Approximate values from a learned model for materials that may not exist (not first-principles results)

GaPd7 (Fm-3m); ML-r²SCAN; absorption of a small sphere in water (400 to 700 nm) 17 μm²/μm³
Sc2PdAl8 (P4/mmm); ML-r²SCAN; absorption of a small sphere in water (400 to 700 nm) 11 μm²/μm³
Mg2Ti8MnFeN4 (P321); ML-r²SCAN; absorption of a small sphere in water (400 to 700 nm) 16 μm²/μm³
Sn3AgTe4 (Pm-3m); ML-r²SCAN; absorption of a small sphere in water (400 to 700 nm) 10 μm²/μm³
Ni2Pt4Ca (P4_2/mnm); ML-r²SCAN; absorption of a small sphere in water (400 to 700 nm) 15 μm²/μm³
GaRuLa2Sb (P4/mmm); ML-r²SCAN+rVV10; absorption of a small sphere in water (400 to 700 nm) 13 μm²/μm³
Ga4AuMg5 (P4/mmm); ML-r²SCAN; absorption of a small sphere in water (400 to 700 nm) 13 μm²/μm³
HfNb2Pd9 (I4/mmm); ML-r²SCAN; absorption of a small sphere in water (400 to 700 nm) 7.7 μm²/μm³
PdSr5Si2 (P-6m2); ML-r²SCAN; absorption of a small sphere in water (400 to 700 nm) 22 μm²/μm³
GaTaNi2 (I4/mmm); ML-r²SCAN; absorption of a small sphere in water (400 to 700 nm) 8.9 μm²/μm³
Ir3NiAl3Y2Ca (Pm); ML-r²SCAN; absorption of a small sphere in water (400 to 700 nm) 16 μm²/μm³
Ru2Cu4ScBa (Fm-3m); ML-r²SCAN; absorption of a small sphere in water (400 to 700 nm) 16 μm²/μm³
Sn15Co3Ge5 (R-3m); ML-r²SCAN; absorption of a small sphere in water (400 to 700 nm) 9.0 μm²/μm³
Ti3Cu2Ni2P4 (R3); ML-r²SCAN; absorption of a small sphere in water (400 to 700 nm) 13 μm²/μm³
S2FeSi (Amm2); ML-r²SCAN; absorption of a small sphere in water (400 to 700 nm) 10 μm²/μm³
In15ZnAl2Sb3 (Pmm2); ML-r²SCAN; absorption of a small sphere in water (400 to 700 nm) 6.0 μm²/μm³